* ordered Ta0.5Nb0.5Tl3O4 (C2/m): ML-r2SCAN isochoric specific heat at 298 K 0.209 J/(g K)
* MoZn3N4 (I-42m): ML-r2SCAN with spin–orbit coupling conduction spin splitting 0.1 meV